## amorphous germanium-tellurium-sulfur (17 at.% Ge, 36 at.% Te and 47 at.% S)
ML-r²SCAN with HSE06's shift results
remark: a learned potential made the glass; this method failed a lab check
estimated Tauc gap: 1.02 eV

## TiN(001) on top of KTaO3(110)
ML-r²SCAN+rVV10 with HSE06 band edges results
electron barrier: -0.65 eV

## Rb2GeVF6 (Fm-3m), (331) surface, from the bulk band edges
ML-r²SCAN+U results
ionization potential: 3.53 eV

## HfCoIn (Cmcm)
ML-r2SCAN results
bulk modulus: 118 GPa

## La3In4Co2Pt3N3 (Cmcm), (112) surface
ML-r2SCAN results
surface energy: 1.07 J/m²

## amorphous silver-tellurium (19 at.% Ag and 81 at.% Te)
ML-r²SCAN+rVV10 results
remark: a learned potential made the glass
formation energy: 0.08 eV/atom

## AgMgN3 (I-4m2), (112) face
an ML model of the study of adsorption in HSE06 (starting from r²SCAN's structures) results
adsorption energy of H by HSE06: -0.30 eV

## CaTlOF (P4/nmm)
ML-r2SCAN results
electronic permittivity: 4.58

## V2C on a CdS(000-1) substrate
ML-r2SCAN results
interface energy: 0.59 J/m²

## MnSbO2At (P21/m)
ML-r2SCAN results
mean electron effective mass: 1.05 electron masses

## amorphous Ge64Al36 oxide
ML-r2SCAN results
remark: a learned potential made the glass
formation energy: -2.43 eV/atom

## KAl2AgF12 (P3m1), V(F)
ML-r²SCAN with HSE06 band edges results
remark: further charges may be stable
transition level above valence band (+1/0): 1.53 eV

## Ta5Al2C3 (R-3m)
ML-r2SCAN results
estimated band gap: 0.00 eV

## h-TbInO3
ML-r²SCAN+rVV10 results
remark: 4f levels left out
estimated band gap: 2.57 eV

## BaYAl10Cu6Ni6 (Pmm2)
ML-r2SCAN results
bulk modulus: 104 GPa

## Pm-3m KNiF3(100) on Pm-3m Ca3SnO(100)
ML-r²SCAN+rVV10 with HSE06 band edges results
valence offset (film less substrate): -5.16 eV

## S4H12F10Br2Th2 (P-42m)
ML-r²SCAN+rVV10 results
mean electron effective mass: 10.2 electron masses

## Ni7Sn8 (P2/m), (111) face
ML-r2SCAN results
surface energy: 1.15 J/m²

## Cu2CdSiTe2Se2 (Fmm2), Mg on Cu's site, in the growth that favours it most
ML-r²SCAN+rVV10 with HSE06 band edges results
remark: further charges may be stable
formation energy with Fermi level in mid gap: 0.94 eV

## amorphous Hf69Al26Ta5 oxide
ML-r2SCAN results
remark: a learned potential made the glass
static dielectric constant: 16.8

## Ca on an InGaAs2(001) substrate
ML-r2SCAN results
interface energy: -3.58 J/m²

## amorphous B-doped P2O5 (23 cation % B)
ML-r²SCAN+rVV10 results
remark: a learned potential made the glass
formation energy: -2.29 eV/atom

## Ti3Cu2In3 (P-62m)
ML-PBEsol results
bulk modulus: 117 GPa

## BaPd7Se8 (Pmma)
ML-PBEsol + spin-orbit coupling results
resistivity at 300 K: 109 μΩ cm

## bilayer CoPtF4
ML-r²SCAN+rVV10 results
remark: this method failed a lab check
work of separation: 0.371 J/m²

## a-Hf20.3Ba13.5Zr11.3O11N43.9
ML-r²SCAN+rVV10 results
remark: a learned potential made the glass
formation energy: -1.99 eV/atom

## a-Hf28.9Si4.5Sn4.1O37.5N25
ML-r²SCAN with HSE06's shift results
remark: a learned potential made the glass; this method failed a lab check
estimated Tauc gap: 3.37 eV

## Re on a CdZnTe2(110) substrate
ML-r2SCAN results
interface energy: 1.72 J/m²

## crystalline MoAlN2 in contact with a-Al2O3, with 2 O/nm² at the interface
ML-r2SCAN results
remark: a learned potential made the glass; this method failed a lab check
effective work function: 4.09 eV

## β-Ga0.75Al1.25O3/β-Ga2O3 interface, (−201) orientation, at the in-plane lattice constant of β-Ga2O3
an ML model of a dielectric-dependent hybrid + spin-orbit coupling results
remark: this method failed a lab check
electron barrier from the first layer into the second: -1.04 eV

## CaAl3InO7 (Cmcm), Al_Ca + Ca_Al antisite pair, charge: 0
ML-r2SCAN results
energy to exchange two nearby atoms: 3.67 eV

## bilayer HfNBr (space group 59)
ML-r²SCAN+rVV10 results
remark: this method failed a lab check
work of separation: 0.254 J/m²